Machine-learning estimates, not calculations

the tetragonal CoPt(001)/cubic ZrN(100) interface was studied in surrogate r²SCAN+rVV10, where its work of separation equals 2.95 J/m².

Within surrogate r²SCAN+rVV10, the B2 TiRe(111)/scheelite CaWO4(112) interface (remark: this method failed a lab check: work of separation) is found to have a work of separation of 1.76 J/m².

Within surrogate r²SCAN+rVV10, R-3m SmSI(0001) on P-3m1 MgBe2N2(0001) is found to have a work of separation of 0.23 J/m².

Within surrogate r²SCAN+rVV10, the cubic YZn(110)/monoclinic InTaO4(010) interface (remark: this method failed a lab check: work of separation) is found to have a work of separation of 2.75 J/m².